Estimates for ideal, clean interfaces

tetragonal VNi3(112)/orthorhombic InI(001) junction / estimated r2SCAN+rVV10 (remark: this method failed a lab check: work of separation) / work of interfacial separation 1.37 J/m2
bcc Cs(111)/tetragonal PdHg(101) junction / estimated r2SCAN+rVV10 / work of interfacial separation 1.03 J/m2
orthorhombic IrGe(011)/hcp Er(10-10) junction / estimated r2SCAN+rVV10 / work of interfacial separation 4.23 J/m2
Ir(111) on HfSi2(101) (C49 structure) / estimated r2SCAN+rVV10 (remark: this method has passed no lab check, and failed one on pairs that react) / work of separation (WoS) 4.15 J/m2
tetragonal WO3(001)/M'-GdTaO4(001) junction / estimated r2SCAN+rVV10 / work of interfacial separation 0.79 J/m2
P6/mmm AlB2(10-12) on P-4m2 InGaSb2(112) [zincblende (110)] / estimated r2SCAN+rVV10 (remark: this method failed a lab check: work of separation) / work of interfacial separation 1.34 J/m2
Pm-3m YMg(100) on I41/amd YSi2(001) / estimated r2SCAN+rVV10 / work of interfacial separation 2.8 J/m2
antiperovskite Ti3InN(100)/rhombohedral CsICl2(11-20) junction / estimated r2SCAN+rVV10 (remark: this method failed a lab check: work of separation) / work of interfacial separation 1.42 J/m2
bcc Mo(100)/cubic AlP(110) junction / estimated r2SCAN+rVV10 (remark: this method failed a lab check: work of separation) / work of interfacial separation 3.39 J/m2
fcc Au(111)/α-V2C(010) junction / estimated r2SCAN+rVV10 / work of interfacial separation 3.22 J/m2
Fe(110) on SnO2(100) (rutile structure) / estimated r2SCAN+rVV10 (remark: this method failed a lab check: a work of adhesion's change between two substrates) / work of separation (WoS) 2.99 J/m2
trigonal Ta2C(0001)/orthorhombic BiF3(101) junction / estimated r2SCAN+rVV10 (remark: this method failed a lab check: work of separation) / work of interfacial separation 2.19 J/m2